Rough figures, taken from calculations and perturbed at random

formula	case	method	E_bind (positive = bound) for C_Al[+] + Mg_Al[-] ⇌ (C_Al-Mg_Al)[0] [eV]
sapphire (alumina)	(Mg_Al–C_Al) defect complex	approximate HSE	0.8